{"formula": "PbSb2S4 homobilayer", "xc": "ML-r2SCAN+rVV10", "remark": "this method failed a lab check", "interfacial work of separation [J m⁻²]": 0.290}
{"formula": "bilayer TiVSe4", "xc": "ML-r2SCAN+rVV10", "remark": "this method failed a lab check", "interfacial work of separation [J m⁻²]": 0.349}
{"formula": "LuAsS4 homobilayer", "xc": "ML-r2SCAN+rVV10", "remark": "this method failed a lab check", "interfacial work of separation [J m⁻²]": 0.239}
{"formula": "bilayer PdAsS", "xc": "ML-r2SCAN+rVV10", "remark": "this method failed a lab check", "interfacial work of separation [J m⁻²]": 0.458}
{"formula": "bilayer ThNCl", "xc": "ML-r2SCAN+rVV10", "remark": "this method failed a lab check", "interfacial work of separation [J m⁻²]": 0.422}
{"formula": "LiPH2O2 homobilayer", "xc": "ML-r2SCAN+rVV10", "remark": "this method failed a lab check", "interfacial work of separation [J m⁻²]": 0.153}
{"formula": "P2Te3 homobilayer", "xc": "ML-r2SCAN+rVV10", "remark": "this method failed a lab check", "interfacial work of separation [J m⁻²]": 0.329}
{"formula": "InOTe3 homobilayer", "xc": "ML-r2SCAN+rVV10", "remark": "this method failed a lab check", "interfacial work of separation [J m⁻²]": 0.337}
{"formula": "Hf3WTe8 homobilayer", "xc": "ML-r2SCAN+rVV10", "remark": "this method failed a lab check", "interfacial work of separation [J m⁻²]": 0.333}
{"formula": "CaGeS homobilayer", "xc": "ML-r2SCAN+rVV10", "remark": "this method failed a lab check", "interfacial work of separation [J m⁻²]": 0.347}
{"formula": "ScCl3 homobilayer", "xc": "ML-r2SCAN+rVV10", "remark": "this method failed a lab check", "interfacial work of separation [J m⁻²]": 0.162}
{"formula": "TaSe2Br2 homobilayer (parent space group 12)", "xc": "ML-r2SCAN+rVV10", "remark": "this method failed a lab check", "interfacial work of separation [J m⁻²]": 0.231}
{"formula": "GeSeS homobilayer", "xc": "ML-r2SCAN+rVV10", "remark": "this method failed a lab check", "interfacial work of separation [J m⁻²]": 0.246}
{"formula": "CoTe homobilayer", "xc": "ML-r2SCAN+rVV10", "remark": "this method failed a lab check", "interfacial work of separation [J m⁻²]": 0.368}
{"formula": "PbS2Se4 homobilayer", "xc": "ML-r2SCAN+rVV10", "remark": "this method failed a lab check", "interfacial work of separation [J m⁻²]": 0.291}
{"formula": "NbOsTe4 homobilayer", "xc": "ML-r2SCAN+rVV10", "remark": "this method failed a lab check", "interfacial work of separation [J m⁻²]": 0.374}